Output of a DFT surrogate for real and hypothetical materials (not calculations):

We ran ML-r²SCAN on the (10-1) facet of Cr2CaO7 (P2_1, #4) and found that its ionization potential is 8.34 eV.
When the (102) surface of Na2Zn2SiS5 (P21) is calculated with ML-r2SCAN+rVV10, the ionization potential is 5.57 eV.